{"compound": "non-crystalline Zr-Si-La-O (cation ratio Zr:Si:La = 79:18:3)", "method": "ML-r2SCAN", "remark": "a learned potential made the glass", "static dielectric constant": 19}
{"compound": "3C-SiC (100)–PdGa5 interface", "method": "ML-r2SCAN with HSE06 band edges", "remark": "this method failed a lab check", "electron barrier [eV]": 0.5}
{"compound": "P-43m Cu3TaSe4(110) on P-4m2 InGaP2(100) [zincblende (110)]", "method": "ML-r2SCAN+rVV10", "remark": "this method failed a lab check", "work of separation [J/m²]": 0.8}
{"compound": "NaMn2H2RhF16", "space_group": "P-1", "method": "ML-r2SCAN+U", "energy of formation [eV per atom]": -2.2}
{"compound": "crystalline V3ZrC4 on amorphous Al2O3", "method": "ML-r2SCAN", "remark": "a learned potential made the glass; this method failed a lab check", "effective work function [eV]": 4.2}
{"compound": "PtBeBr6", "space_group": "P-1", "method": "ML-r2SCAN", "bulk modulus [GPa]": 10}
{"compound": "non-crystalline Ti-Hf-Bi-O (cation ratio Ti:Hf:Bi = 48:36:16)", "method": "ML-r2SCAN+rVV10", "remark": "a learned potential made the glass", "formation energy [eV/atom]": -3.2}
{"compound": "amorphous B54Hf26Al15Fe5 oxide", "method": "ML-r2SCAN with HSE06's shift", "remark": "a learned potential made the glass; this method failed a lab check", "estimated Tauc gap [eV]": 5.4}
{"compound": "HfYKS4", "space_group": "Pmma", "method": "ML-r2SCAN+rVV10", "remark": "without LO-TO splitting", "top optical phonon [cm⁻¹]": 357}
{"compound": "ZnO (000-1)–La2Sb interface", "method": "ML-r2SCAN with HSE06 band edges", "remark": "this method failed a lab check", "electron barrier [eV]": 0.0}
{"compound": "amorphous B50Ti19Ta15Hf16 oxide", "method": "ML-r2SCAN+rVV10", "remark": "a learned potential made the glass", "formation energy [eV/atom]": -3.0}
{"compound": "PdIr(100) surface", "space_group": "P4/mmm", "method": "ML-r2SCAN", "work function [eV]": 4.9}